Surrogate-model predictions

| formula | symmetry | case | functional | charge-conserving binding energy for Bi_Si(0) + Cr_i(+1) → Bi_Si–Cr_i(+1) [eV] |
|---|---|---|---|---|
| diamond cubic Si | Fd-3m | Bi substituting for Si paired with a Cr interstitial | ML-HSE06 | 0.26 |